(Mo,Al)Ox-inserted amorphous SiO2/HfO2 (inserted cations: 75% Mo, 25% Al) by ML-r²SCAN (remark: a learned potential made the glass; this method failed a lab check; the HfO2 is largely crystalline) -> ΔVth -0.08 V
(Dy,Gd)Ox-inserted amorphous SiO2/HfO2 (inserted cations: 50% Dy, 50% Gd) by ML-r²SCAN (remark: a learned potential made the glass; this method failed a lab check; the HfO2 is largely crystalline) -> ΔVth -0.42 V
(Ba,Be)Ox-inserted amorphous SiO2/HfO2 (inserted cations: 75% Ba, 25% Be) by ML-r²SCAN (remark: a learned potential made the glass; this method failed a lab check; the HfO2 is largely crystalline) -> ΔVth -1.16 V
amorphous SiO2/HfO2 with an oxide layer of 75% Gd and 25% Sc by ML-r²SCAN (remark: a learned potential made the glass; this method failed a lab check; the HfO2 is largely crystalline) -> ΔVth -0.38 V
(Al,Ra)Ox-inserted amorphous SiO2/HfO2 (inserted cations: 50% Al, 50% Ra) by ML-r²SCAN (remark: a learned potential made the glass; this method failed a lab check; the HfO2 is largely crystalline) -> ΔVth -0.61 V
(Pm,Ti)Ox-inserted amorphous SiO2/HfO2 (inserted cations: 75% Pm, 25% Ti) by ML-r²SCAN (remark: a learned potential made the glass; this method failed a lab check; the HfO2 is largely crystalline) -> ΔVth -0.41 V
amorphous SiO2/HfO2 with an oxide layer of 75% Li and 25% La by ML-r²SCAN (remark: a learned potential made the glass; this method failed a lab check; the HfO2 is largely crystalline) -> ΔVth -0.84 V
(Ge,Ga)Ox-inserted amorphous SiO2/HfO2 (inserted cations: 75% Ge, 25% Ga) by ML-r²SCAN (remark: a learned potential made the glass; this method failed a lab check; the HfO2 is largely crystalline) -> ΔVth -0.01 V
amorphous SiO2/HfO2 with an oxide layer of 75% Rb and 25% Be by ML-r²SCAN (remark: a learned potential made the glass; this method failed a lab check; the HfO2 is largely crystalline) -> ΔVth -1.80 V
(Ba,Tb)Ox-inserted amorphous SiO2/HfO2 (inserted cations: 75% Ba, 25% Tb) by ML-r²SCAN (remark: a learned potential made the glass; this method failed a lab check; the HfO2 is largely crystalline) -> ΔVth -1.16 V
(Ce,Te)Ox-inserted amorphous SiO2/HfO2 (inserted cations: 50% Ce, 50% Te) by ML-r²SCAN (remark: a learned potential made the glass; this method failed a lab check; the HfO2 is largely crystalline) -> ΔVth -0.63 V
amorphous SiO2/HfO2 with an oxide layer of 75% Nb and 25% Y by ML-r²SCAN (remark: a learned potential made the glass; this method failed a lab check; the HfO2 is largely crystalline) -> ΔVth -0.18 V
a-SiO2/(Dy,Zr)Ox/a-HfO2 (interlayer with Dy:Zr = 50:50 and 10.9×10¹⁴ cations cm⁻²) by ML-r²SCAN (remark: a learned potential made the glass; this method failed a lab check; the HfO2 is largely crystalline) -> ΔVth -0.23 V
a-SiO2/(Ge,W)Ox/a-HfO2 (interlayer with Ge:W = 50:50 and 10.9×10¹⁴ cations cm⁻²) by ML-r²SCAN (remark: a learned potential made the glass; this method failed a lab check; the HfO2 is largely crystalline) -> ΔVth -0.20 V
(Ga,Nd)Ox-inserted amorphous SiO2/HfO2 (inserted cations: 75% Ga, 25% Nd) by ML-r²SCAN (remark: a learned potential made the glass; this method failed a lab check; the HfO2 is largely crystalline) -> ΔVth -0.12 V
(Ra,Lu)Ox-inserted amorphous SiO2/HfO2 (inserted cations: 75% Ra, 25% Lu) by ML-r²SCAN (remark: a learned potential made the glass; this method failed a lab check; the HfO2 is largely crystalline) -> ΔVth -0.91 V
(La,C)Ox-inserted amorphous SiO2/HfO2 (inserted cations: 75% La, 25% C) by ML-r²SCAN (remark: a learned potential made the glass; this method failed a lab check; the HfO2 is largely crystalline) -> ΔVth -0.62 V
amorphous SiO2/HfO2 with an oxide layer of 75% Ce and 25% Ta by ML-r²SCAN (remark: a learned potential made the glass; this method failed a lab check; the HfO2 is largely crystalline) -> ΔVth -0.47 V
amorphous SiO2/HfO2 with an oxide layer of Nd, at 3.6×10¹⁴ cations/cm² by ML-r²SCAN (remark: a learned potential made the glass; this method failed a lab check; the HfO2 is largely crystalline) -> ΔVth -0.57 V
(Nb,Tc)Ox-inserted amorphous SiO2/HfO2 (inserted cations: 50% Nb, 50% Tc) by ML-r²SCAN (remark: a learned potential made the glass; this method failed a lab check; the HfO2 is largely crystalline) -> ΔVth -0.24 V
stack with Hg oxide between amorphous SiO2 and amorphous HfO2 at a coverage of 3.6×10¹⁴ cations/cm² by ML-r²SCAN (remark: a learned potential made the glass; this method failed a lab check; the HfO2 is largely crystalline) -> ΔVth -0.66 V
(Rb,Nb)Ox-inserted amorphous SiO2/HfO2 (inserted cations: 75% Rb, 25% Nb) by ML-r²SCAN (remark: a learned potential made the glass; this method failed a lab check; the HfO2 is largely crystalline) -> ΔVth -1.65 V
(Li,Tm)Ox-inserted amorphous SiO2/HfO2 (inserted cations: 50% Li, 50% Tm) by ML-r²SCAN (remark: a learned potential made the glass; this method failed a lab check; the HfO2 is largely crystalline) -> ΔVth -0.64 V
(La,Pm)Ox-inserted amorphous SiO2/HfO2 (inserted cations: 50% La, 50% Pm) by ML-r²SCAN (remark: a learned potential made the glass; this method failed a lab check; the HfO2 is largely crystalline) -> ΔVth -0.61 V